Values estimated by a neural network for real and hypothetical materials (not calculations)

crystal, space group, theory, energy of zero-point lattice vibrations [meV/atom]
SrCrCo4Rh, #194, ML-DFT (r2SCAN), 30.8